At the ML-DFT-r2SCAN level, tetragonal Cr3Fe12MoRu4Pt16 (P4/mmm) shows a minimum unscreened plasma energy over polarizations of 2.33 eV.